Predictions of a model fitted to DFT for possibly hypothetical materials

Compound, Space group, Method, Vibrational contribution to the free energy at 200 K [meV/atom]
Cu2Ge, Pnma, ML-DFT-r2SCAN, -1.2